Estimates for ideal, clean interfaces

cubic VN(100)/cubic AuZn(100) / surrogate r2SCAN+rVV10 / ideal work of separation 1.49 J m-2
hexagonal Nb3S4(11-20)/D0a TaNi3(001) / surrogate r2SCAN+rVV10 / ideal work of separation 1.95 J m-2
cubic V3Ge(100)/orthorhombic ZnGeN2(010) / surrogate r2SCAN+rVV10 (remark: this method failed a lab check: work of separation) / ideal work of separation 2.96 J m-2
cubic YPt3(110)/orthorhombic BiInO3(100) / surrogate r2SCAN+rVV10 (remark: this method failed a lab check: work of separation) / ideal work of separation 2.3 J m-2
delafossite PtCoO2(01-12)/trigonal SiTe2(0001) / surrogate r2SCAN+rVV10 / ideal work of separation 0.87 J m-2
R3m InSe(0001) on Pmn21 Cu2ZnSiS4(010) / surrogate r2SCAN+rVV10 / ideal work of separation 0.26 J m-2
orthorhombic Bi2SiO5(100)/tetragonal Sr2TiO4(001) / surrogate r2SCAN+rVV10 / ideal work of separation 1.45 J m-2
Nb(110)/rutile-type GeO2(110) stack / surrogate r2SCAN+rVV10 (remark: this method failed a lab check: a work of adhesion's change between two substrates) / ideal work of separation 2.41 J m-2
MAX-phase Ti2GaN(0001)/L12 NbIr3(111) / surrogate r2SCAN+rVV10 / ideal work of separation 5.71 J m-2
R-3m LiPb(10-11) on R-3m RbErO2(0001) / surrogate r2SCAN+rVV10 (remark: this method failed a lab check: work of separation) / ideal work of separation 0.35 J m-2
hexagonal Mg(0001)/α2-Ti3Al(0001) / surrogate r2SCAN+rVV10 / ideal work of separation 2.36 J m-2
Zn(0001)/NaCl(001) stack / surrogate r2SCAN+rVV10 (remark: this method failed a lab check: a work of adhesion's change between two substrates) / ideal work of separation 0.28 J m-2
tetragonal Mo2B(211)/cubic IrP3(100) / surrogate r2SCAN+rVV10 (remark: this method failed a lab check: work of separation) / ideal work of separation 3.4 J m-2
P-4m2 AlInP2(112) [zincblende (110)] on Cmc21 ZrGeTe4(010) / surrogate r2SCAN+rVV10 / ideal work of separation 0.37 J m-2
tetragonal TiH2(101)/rhombohedral Sr2NI(11-20) / surrogate r2SCAN+rVV10 (remark: this method failed a lab check: work of separation) / ideal work of separation 0.84 J m-2
orthorhombic OsAs2(101)/cubic CsAu(100) / surrogate r2SCAN+rVV10 / ideal work of separation 1.08 J m-2
P63mc ZnO(11-20) on Pnma LaScO3(001) / surrogate r2SCAN+rVV10 / ideal work of separation 1.57 J m-2
C15 LuIr2(100)/tetragonal Zr3Si(110) / surrogate r2SCAN+rVV10 / ideal work of separation 4.4 J m-2
tetragonal V3B2(201)/rhombohedral RbSmO2(10-11) / surrogate r2SCAN+rVV10 (remark: this method failed a lab check: work of separation) / ideal work of separation 1.24 J m-2
Pm-3m TbHg(110) on Fm-3m Al(111) / surrogate r2SCAN+rVV10 / ideal work of separation 1.99 J m-2
P42/mnm MoO2(100) on Pnma SrCaSi(001) / surrogate r2SCAN+rVV10 (remark: this method failed a lab check: work of separation) / ideal work of separation 1.95 J m-2
I4/mmm In(101) on Fdd2 Au2O3(100) / surrogate r2SCAN+rVV10 (remark: this method failed a lab check: work of separation) / ideal work of separation 3.47 J m-2
hexagonal Zr(10-10)/cubic GaN(110) / surrogate r2SCAN+rVV10 (remark: this method failed a lab check: work of separation) / ideal work of separation 3.19 J m-2
Fm-3m ScSe(100) on R-3 CaSnO3(0001) / surrogate r2SCAN+rVV10 (remark: this method failed a lab check: work of separation) / ideal work of separation 0.76 J m-2